Predictions of a model fitted to DFT for known or invented materials (not first-principles results)

Crystal & Symmetry & Theory & Permittivity at 633 nm (ε1) \\
\hline
Zn$_3$Mo$_7$ & C2/m, monoclinic & ML-r²SCAN & 4 \\